ML-r2SCAN meta-GGA predicts that ZnPd₆Ba₂B [#166] has a plasma energy in r2SCAN of 2.90 eV. ML-r2SCAN+rVV10 gives the Pt(100) [Fm3̄m]/ScB₁₂(100) [Fm3̄m] interface, fit 2 (remark: this method failed a lab check) a work of separation of 4.82 J/m². ML-r2SCAN with HSE06's shift predicts that amorphous Si₀.₄₇Ca₀.₂₈Y₀.₂₅O₀.₆₈₄N₀.₆₀₇ (remark: a learned potential made the glass; this method failed a lab check) has a predicted Tauc gap of 4.28 eV. ML-r2SCAN+rVV10 predicts that amorphous Ag₂₀Zn₆Sb₅₄Te₂₀ (remark: a learned potential made the glass) has a density of 6.71 g/cm³.